Approximate values from a learned model for known or invented materials:

ML-r2SCAN+rVV10 gives Sr2ZrTe4 [Pbam] a cohesive energy per atom with spin-orbit coupling (SOC) of 4.19 eV atom⁻¹.

ML-DFT-r2SCAN gives Sr3Au3Sn [C2/m] a free-carrier plasma energy without interband screening of 2.78 eV.

ML-r2SCAN+rVV10 gives Ca2SnP5 [Cmmm] a daylight transmission at 10 nm thickness of 39.3 %.

ML-DFT-r2SCAN gives Ba2AuZn6Pt [R-3m] a product of resistivity and electron mean free path along the least favourable axis of 29.6 ×10⁻¹⁶ Ω m².

ML-DFT-r2SCAN gives Mg5Ti2Co3As5 [Cmcm] an elastic constant C44 of 49.0 GPa.

ML-DFT-r2SCAN gives Ni2InSn2 [Cmce] a d(log moment)/d(log volume) of 4.06.

ML-DFT-r2SCAN predicts that scandium tantalate [Pnc2] has a largest longitudinal component of the piezoelectric stress tensor in any direction of 2.16 C m⁻².

ML-DFT-r2SCAN predicts that silver zinc phosphate [I-4] has an average ħω_LO of 43.0 meV.